A fitted model's guesses for materials that may not exist (not first-principles results)

With ML-r2SCAN meta-GGA, we obtain for the (11-20) surface of YCrC2 (P63/mmc) an adsorption energy E_ads of O at the r2SCAN level of -2.69 eV.